Compound & Space group & Case & Functional & Remark & Result \\
\hline
a-Fe$_{31}$H$_{30}$Lu$_{29}$O$_{10}$ (mass density 2.329 g cm⁻³) & - & - & ML-r2SCAN+rVV10 & a learned potential made the glass & formation energy -0.67 eV/atom \\
LiMn$_{2}$Al & F-43m & point defect $\mathrm{V_{Al}}^{×}$, Al-rich regime & ML-r2SCAN+rVV10 & - & formation energy 2.44 eV \\
crystalline TiWC$_{2}$/a-HfO$_{2}$ gate stack, interfacial oxygen 2 nm⁻² & - & - & ML-r2SCAN & a learned potential made the glass & unrelaxed work of separation 3.08 J/m² \\
C$_{18}$H$_{18}$Cl$_{2}$O & P-1 & - & ML-r2SCANh & - & electronic permittivity 2.78 \\
BaCa$_{2}$As$_{2}$ & P-3m1 & point defect $\mathrm{Ba_{Ca}}$ & ML-r2SCAN+rVV10 with HSE06 band edges & further charges may be stable & transition level above valence band (+1/0) 0.05 eV \\
K$_{2}$PtTe$_{3}$O$_{12}$ (01-18) surface & R-3m & - & ML-r2SCAN & - & surface energy 1.11 J/m2 \\
Cs3SbO4 & Pnma & (001) surface, from the bulk band edges & ML-r2SCAN & - & ionization potential 4.25 eV \\
Tl3AsS3 & P21/m & Tl vacancy, in the growth that favours it most & ML-r2SCAN+rVV10 with HSE06 band edges & further charges may be stable & formation energy with Fermi level in mid gap 0.27 eV \\